These calculated values have been blurred a little, so none is exact

Within approximate HSE06 hybrid DFT, the Ga_Hf-Sr_Hf complex in ordered Hf0.5Zr0.5O2 (Pc, #7) (compositionally ordered alloy) is found to have an association energy (energy released on pairing) for EF = Ev + Eg/2 of 0.08 eV.
Within approximate HSE06 hybrid DFT, C on Al's site next to Si on Al's site in α-Al2O3 (R-3c) is found to have an association energy (energy released on pairing) for (C_Al-Si_Al) (q = +3) from C_Al (q = +2) + Si_Al (q = +1) of -0.24 eV.
The Mg_Hf-S_O complex in baddeleyite-type HfO2 was studied in approximate HSE06 hybrid DFT, where its association energy (energy released on pairing) for (Mg_Hf-S_O) (q = -2) from Mg_Hf (q = -2) + S_O (q = 0) equals 1.1 eV.
Te on Si's site next to interstitial H in diamond cubic Si (Fd-3m) was studied in approximate HSE06 hybrid DFT, where its association energy (energy released on pairing) for neutral pair from neutral constituents equals 1.79 eV.
The C_i-O_i complex in 4H-SiC (P63mc, #186) was studied in approximate HSE06 hybrid DFT, where its trap level Et − Ev (2+/+) equals 1.23 eV.